Surrogate-model predictions

Co<sub>2</sub>FeSi(110) deposited on PtSb(10-11) by surrogate r2SCAN+rVV10 -> work of separation per unit area 2.7 J/m2
Pm-3m TmAu(110) on F-43m LiZnN(110) by surrogate r2SCAN+rVV10 (remark: this method failed a lab check: work of separation) -> work of separation per unit area 2.7 J/m2
TiAl(101)/rock salt-type VC(110) stack by surrogate r2SCAN+rVV10 (remark: this method has passed no lab check, and failed one on pairs that react) -> interface separation energy 4.8 J/m2
Nb<sub>2</sub>C(201) deposited on Ti<sub>3</sub>InN(100) by surrogate r2SCAN+rVV10 -> work of separation per unit area 4.6 J/m2
Pnma Ni2Ge(101) on Pm-3m RuAl(100) by surrogate r2SCAN+rVV10 -> work of separation per unit area 4.5 J/m2
CuAl<sub>2</sub>(211) deposited on SiO<sub>2</sub>(100) (I-42d) by surrogate r2SCAN+rVV10 (remark: this method failed a lab check: work of separation) -> work of separation per unit area 2.2 J/m2
AlF<sub>3</sub>(0001) deposited on Na<sub>2</sub>S(111) by surrogate r2SCAN+rVV10 -> work of separation per unit area 0.5 J/m2
RuO<sub>2</sub>(110) deposited on Sc<sub>3</sub>InN(100) by surrogate r2SCAN+rVV10 -> work of separation per unit area 4.7 J/m2
HfGe<sub>2</sub>(010) deposited on TiTe<sub>2</sub>(0001) by surrogate r2SCAN+rVV10 -> work of separation per unit area 1.1 J/m2
NdCd(100) deposited on MgAu(111) by surrogate r2SCAN+rVV10 -> work of separation per unit area 2.6 J/m2
HfIr<sub>3</sub>(110) deposited on Pd<sub>2</sub>B(101) by surrogate r2SCAN+rVV10 -> work of separation per unit area 4.6 J/m2
P6/mmm ScB2(10-11) on P63/mmc MnSb(10-11) by surrogate r2SCAN+rVV10 -> work of separation per unit area 2.4 J/m2